ML-r2SCAN+rVV10 with HSE06 band edges gives the LaTaO4(100)/MgIn2S4(100) interface a valence offset (film less substrate) of -1.2 eV.
ML-GGA-PBEsol gives ThGe2O6 [P31c] a static dielectric constant of 16.
ML-r²SCAN gives the cadmium aluminum selenide CdAl2Se4 [Pc] an estimated band gap of 2.6 eV.
ML-r2SCAN+U gives the barium cobalt titanium oxide Ba3CoTi2O9 [P-3m1] a shear modulus of 98 GPa.
ML-r2SCAN+rVV10 predicts that C10H8N2O8 [P21/c] has a mean electron effective mass of 4 m_e.
ML-r2SCAN+rVV10 with HSE06 band edges gives the BaI2(100)/cubic GeTe(100) interface a valence offset (film less substrate) of -2.5 eV.
ML-r²SCAN predicts that the Ir host with Sr solute at T = 900 K has a free energy of segregation to grain boundaries of -2.3 eV.
ML-r²SCAN predicts that the zirconium manganese phosphide Zr2Mn12P7 [P-6] has a formation energy of -0.7 eV/atom.
ML-r2SCAN+rVV10 with HSE06 band edges gives Cu(111) on ThO2(111) (fluorite structure) an electron barrier of 2.6 eV.
ML-HSE gives the V_Ta defect in copper tantalum fluoride CuTaF8 [P2/c] (remark: further charges may be stable) a transition level above valence band (0/-1) of 2.1 eV.
ML-r2SCAN+D3 predicts that a-Ge0.38S0.34Sb0.28 (remark: a learned potential made the glass) has a formation energy of -0.1 eV/atom.
ML-r2SCAN+rVV10 gives CsK2H18C22N7 [Cmcm] a hole mass of 3 m_e.
ML-HSE06 + spin-orbit coupling gives the Ga0.9375Al0.0625As–InP heterointerface, pseudomorphic on InP(001) (remark: this method failed a lab check) an electron barrier from the first layer into the second of 0.1 eV.
ML-r2SCAN+rVV10 with HSE06 band edges predicts that the Lu2O3(110)/AgAlTe2(110) interface has a valence offset (film less substrate) of -2.3 eV.
ML-r2SCAN+rVV10 gives a-Sn0.67In0.2Mg0.13O1.77 (remark: a learned potential made the glass) a formation energy of -1.9 eV/atom.
ML-r2SCAN+rVV10 with HSE06 band edges gives CdF2(110) covered by rock-salt NbN(100) (remark: this method failed a lab check) an electron barrier of 0.1 eV.
an ML model of the study of a defect (r2SCAN+rVV10, against HSE06's band edges, with one trapped carrier's self-interaction removed) predicts that the Sc_Ge defect in GeS2 [Ibam] (remark: further charges may be stable) has a defect's formation energy in mid-gap, under the growth that favours it of 1.7 eV.
ML-r2SCAN with HSE06 band edges predicts that RuO2 on α-Ga2O3(11-20) (remark: this method failed a lab check) has an electron barrier of 1.8 eV.
ML-r²SCAN predicts that a neutral N vacancy in In2P3N7 [P-421m] (N-rich) has a formation energy of 2.1 eV.
ML-r2SCAN with HSE06's shift gives amorphous Al64N28Sc8 oxynitride with 23% N (remark: a learned potential made the glass; this method failed a lab check) an estimated Tauc gap of 4.3 eV.
ML-r2SCAN+rVV10 predicts that CaSc2O4(001) on an orthorhombic SrZrO3(010) substrate (remark: this method failed a lab check) has a work of separation of 2.0 J/m².
an ML model of the study of a defect (r2SCAN, against HSE06's band edges, with one trapped carrier's self-interaction removed) gives Si on P's site in Cs3Na3Ca6Al2P8 [P21/c] (remark: further charges may be stable) a defect's formation energy in mid-gap, under the growth that favours it of 1.2 eV.
ML-r²SCAN predicts that TcOF4 [P63/m] (temperature: 300 K) has an isotopically pure lattice thermal conductivity of 1.1 W/(m K).
ML-r2SCAN+rVV10 predicts that As and Te on each other's sites in Ca4AsNTe [Cmcm] (charge: 0) has an energy to exchange two nearby atoms of 0.0 eV.